Neural-network predictions for possibly hypothetical materials (not first-principles results):

Formula, Symmetry, System, Theory, Remark, Result
Ba3Dy6GeTe14, C2/c, -, ML-HSE06, 4f levels left out, estimated energy gap 0.68 eV
tetragonal CuAl2(101) covered by body-centered cubic Li(100), -, -, ML-r2SCAN+rVV10, this method failed a lab check, work of separation (WoS) 1.82 J/m^2
Ru2HfAu, #139, (112) facet, ML-RPBE, -, energy of nitrogen adsorption with the revised Perdew–Burke–Ernzerhof (RPBE) functional -0.93 eV
TiNbGa, #194, (10-10) facet, ML-LDA, -, surface energy γ 2.61 J/m^2
Hf2GeC MAX phase, -, -, ML-r2SCAN+rVV10, -, shear elastic modulus 108 GPa
Bi6Ti3MoO18, #1, "Pb at the Bi position, growth conditions most conducive to defect formation", ML-r2SCAN with HSE06 band edges, further charges may be stable, defect formation energy E^f for a mid-gap Fermi level 0.43 eV
YGd3Ge4O14, #166, -, "ML-r2SCAN, with HSE06's ε∞", -, static dielectric constant ε0 19.9
Nb2Ni, #139, (105) facet, ML-r2SCAN, -, electron work function 4.09 eV
Bi3Co(NO2)4(NO3)16, P-1, (100) surface, ML-r2SCAN+rVV10, -, surface energy γ 0.21 J/m^2
β-(Al0.625Ga0.375)2O3/β-Al1.25In0.5Ga0.25O3 interface on a (−201) β-Ga2O3 substrate, -, -, an ML model of a dielectric-dependent hybrid + SOC, this method failed a lab check, CBM of β-Al1.25In0.5Ga0.25O3 relative to β-Al1.25Ga0.75O3 -0.40 eV
Ag2InGaTe4, #82, Mn at the Ga position, ML-HSE06, further charges may be stable, (−1/0) level relative to the valence band maximum 0.03 eV
amorphous S46Al31Y23 oxide, -, -, an ML model of a learned potential, -, dens. 3.31 g/cm³
BaO-terminated BaSnO3(001) with a Mo(110) overlayer, -, -, ML-r2SCAN+rVV10 with HSE06 band edges, -, electron injection barrier -0.64 eV
BaPtPdSn2, I4mm, (110) surface, ML-r2SCAN, -, electron work function 3.40 eV
LaOMoSe2, #129, "neutral vacancy on the Mo sublattice, in the molybdenum-rich limit", ML-r2SCAN+rVV10, -, formation enthalpy 1.33 eV
Na3BP2, #14, "Sc at the Na position, growth conditions most conducive to defect formation", ML-r2SCAN with HSE06 band edges, further charges may be stable, defect formation energy E^f for a mid-gap Fermi level 2.50 eV
C14H8Pt2N2O10, P21/c, -, ML-HSE06, -, estimated energy gap 3.02 eV
Ta-terminated tungsten carbide-structured TaN(10−11) with a CuAu(101) overlayer, -, -, ML-r2SCAN+rVV10, this method failed a lab check, interfacial cleavage energy 3.59 J/m^2
Pd3SeS2, #131, (106) facet, ML-r2SCAN+rVV10, -, surface energy γ 0.94 J/m^2
HfAu on ZrO2, -, -, ML-r2SCAN, a learned potential made the glass, unrelaxed work of separation 3.46 J/m^2
tetragonal AgGaS2(101)/orthorhombic KAuO2(010), -, -, ML-r2SCAN+rVV10 with HSE06 band edges, -, VBM of AgGaS2 relative to KAuO2 -1.19 eV
Cs4Te3S3, P21, S vacancy, ML-HSE06, further charges may be stable, (−1/0) level relative to the valence band maximum 1.52 eV
InAlP (56.25% In)/InGaP (87.5% In) interface on a (001) GaAs substrate, -, -, ML-HSE06 + SOC, this method failed a lab check, VBM of In0.5625Al0.4375P relative to In0.875Ga0.125P -0.35 eV
Ba2RhIn, #8, (110) facet, ML-r2SCAN+rVV10, -, surface energy γ 0.45 J/m^2
AgSmS2, #166, "(0001) facet, from the bulk band edges", ML-r2SCAN+rVV10, 4f levels left out, IP 4.98 eV
RaNiO3, P4mm, (001) surface, ML-r2SCAN, -, electron work function 3.44 eV
(P2O5)0.339(Y2O3)0.274(MgO)0.387 glass, -, -, ML-r2SCAN with HSE06's shift, a learned potential made the glass; this method failed a lab check, estimated Tauc bandgap Eg 6.63 eV
SrO3, Aea2, N on O's site, ML-r2SCAN with HSE06 band edges, further charges may be stable, (−1/0) level relative to the valence band maximum 3.15 eV
Tl5PaSe5, #12, -, ML-r2SCAN+rVV10, -, incompressibility 26.1 GPa
InAlAs (50% In)/In0.5Al0.5As0.625Sb0.375 interface on a (001) AlAs substrate, -, -, ML-HSE06 + SOC, this method failed a lab check, CBM of In0.5Al0.5As0.625Sb0.375 relative to In0.5Al0.5As -0.02 eV
HfRu on Al2O3, -, -, ML-r2SCAN, a learned potential made the glass, unrelaxed work of separation 2.98 J/m^2
BaPdSc2O6, #139, -, ML-r2SCAN+U, -, estimated energy gap 1.51 eV